# Output of a DFT surrogate for possibly hypothetical materials

We ran ML-r2SCAN meta-GGA on a (011)-oriented SnAs6C2O21 surface in P1 and found that its ionization energy is 8.22 eV.
We ran ML-r²SCAN+rVV10 on a (101)-oriented AcBiOS2 surface in P4/nmm and found that its ionization energy is 4.91 eV.
We ran ML-r2SCAN meta-GGA on the (1-31) surface of TaO(PO4) in P1 and found that its ionization energy is 8.43 eV.
We ran ML-r²SCAN+rVV10 on a (001)-oriented RbKMg2As2 surface in P4mm and found that its ionization energy is 1.72 eV.
When a (100)-oriented Sr2CaBi3As3O15 surface in P-1 is calculated with ML-r²SCAN+U, the ionization energy is 6.14 eV.
When a (100)-oriented Al2TeO6 surface in P2_1/c is calculated with ML-r²SCAN+D4, the ionization energy is 7.98 eV.
We ran ML-r²SCAN+rVV10 on a (001)-oriented Na2Mg3F8 surface in Cmcm and found that its ionization energy is 8.40 eV.
When a (130)-oriented ScCuInS3 surface in Cmcm is calculated with ML-r²SCAN+rVV10, the ionization energy is 4.94 eV.
When the (001) surface of Sr2ZnMoO6 in I4/m is calculated with ML-r2SCAN meta-GGA, the ionization energy is 4.79 eV.
When a (101)-oriented Cs5AgTi2O7 surface in P-1 is calculated with ML-r2SCAN meta-GGA, the ionization energy is 3.20 eV.
We ran ML-r2SCAN meta-GGA on a (001)-oriented K2Ca2(MoO4)3 surface in P2_12_12_1 and found that its ionization energy is 6.84 eV.
We ran ML-r2SCAN meta-GGA on a (11-22)-oriented SrHfTeSe6 surface in P312 and found that its ionization energy is 5.56 eV.
We ran ML-r²SCAN+U on a (122)-oriented Cu11V6O26 surface in P-1 and found that its ionization energy is 6.93 eV.
When a (10-17)-oriented K6Ta3Mn2NbO12 surface in R3 is calculated with ML-r2SCAN meta-GGA, the ionization energy is 2.00 eV.
We ran ML-r2SCAN meta-GGA on a (001)-oriented SmMoO3N surface in P-1 (remark: 4f levels left out) and found that its ionization energy is 6.91 eV.
We ran ML-r²SCAN+rVV10 on a (11-4)-oriented Bi7WSb24S48 surface in Cm and found that its ionization energy is 4.79 eV.
When the (11-20) surface of Na9InMo6O24 in R-3 is calculated with ML-r2SCAN meta-GGA, the ionization energy is 6.66 eV.
When a (31-2)-oriented Y4P2Se2S surface in C2/m is calculated with ML-r2SCAN meta-GGA, the ionization energy is 4.65 eV.
We ran ML-r2SCAN meta-GGA on a (123)-oriented CdTiSb2O8 surface in Immm and found that its ionization energy is 7.51 eV.
We ran ML-r2SCAN meta-GGA on a (001)-oriented yttrium pyrosilicate surface in P4_32_12 and found that its ionization energy is 5.98 eV.
We ran ML-r²SCAN+rVV10 on a (311)-oriented CsCu2NbTe4 surface in Ama2 and found that its ionization energy is 4.29 eV.
We ran ML-r2SCAN meta-GGA on the (20-1) surface of KV3O8 in P21/m and found that its ionization energy is 7.20 eV.
We ran ML-r2SCAN meta-GGA on a (0001)-oriented Rb2MgZn2Ni2H12 surface in R-3m and found that its ionization energy is 3.28 eV.
When the (001) surface of NiCo(TeO3)2 in C2 is calculated with ML-r2SCAN meta-GGA, the ionization energy is 4.79 eV.
When the (100) surface of Sr7TiN6 in Pbcn is calculated with ML-r2SCAN meta-GGA, the ionization energy is 1.81 eV.
We ran ML-r²SCAN+rVV10 on a (0001)-oriented ZnSe2O6F2 surface in P-3 and found that its ionization energy is 9.03 eV.
We ran ML-r²SCAN+rVV10 on the (210) surface of Ag3InHfTe4 in P-43m and found that its ionization energy is 5.07 eV.
We ran ML-r2SCAN meta-GGA on a (102)-oriented M′-type samarium tantalate surface (remark: 4f levels left out) and found that its ionization energy is 7.00 eV.
We ran ML-r²SCAN+rVV10 on a (11-2)-oriented NaCuSe2 surface in P2_1/c and found that its ionization energy is 4.67 eV.
We ran ML-r2SCAN meta-GGA on a (0001)-oriented MgW9O24 surface in R3 and found that its ionization energy is 5.87 eV.
We ran ML-DFT (PBEsol) on a (120)-oriented C3H8MnN2O6 surface in Pna2_1 and found that its ionization energy is 4.50 eV.
When a (001)-oriented Zr2Ti3Sn5O15 surface in Pmm2 is calculated with ML-r2SCAN meta-GGA, the ionization energy is 5.17 eV.